Please note that all values here are machine-learned estimates of the indicated method's results, not actual calculations or measurements. Some random noise has been added.

ML-HSE06 | La occupying one Si site directly beside Au occupying one Si site in Si | pair dissociation energy (energy needed to split the neutral pair into isolated neutral defects) | 1.7 eV
The ML-HSE06 prediction for the binding energy (separated minus paired, all defects neutral) of a single Y atom replacing Ge and Se on a host lattice site on neighbouring sites in Ge is 2.22 eV.
Based on ML-HSE06, the pairing energy (isolated neutral defects minus neutral pair, positive if bound) for an extra Sc atom between lattice sites and one Fe atom in place of a host Al atom on neighbouring sites in AlAs (F-43m) is estimated at 1.93 eV.
With the ML-r2SCAN functional, the best-site segregation energy for an interstitial Na atom at the CaSi/Ge(110) interface (remark: an idealized interface) works out to -0.4 eV.
Applied to BaO-ended BaTiO3(001) (cubic perovskite structure) covered first with 13.7 atoms of F per square nanometre and then with Nb(110) (remark: this method failed a lab check: a work of adhesion's change between two substrates), ML-r2SCAN+rVV10 gives the separation energy per unit area (after relaxation, impurity kept on the side that minimizes the energy) as 1.3 J/m².
